Estimates from a network trained on simulations for real and hypothetical materials

ML-DFT (r2SCAN) predicts that Pb2PSe [R3m, rhombohedral] has a heat of formation of -0.23 eV atom⁻¹.
ML-hybrid DFT (HSE06) gives Sc16SnC7S8 [P-1, triclinic] a heat of formation of -1.45 eV atom⁻¹.
ML-r2SCAN+rVV10 predicts that MgZnAl3 [Pmma] has a heat of formation of 0.02 eV atom⁻¹.
ML-DFT (r2SCAN) gives Cs5Pb2TeO6 [C2/m] a heat of formation of -1.35 eV atom⁻¹.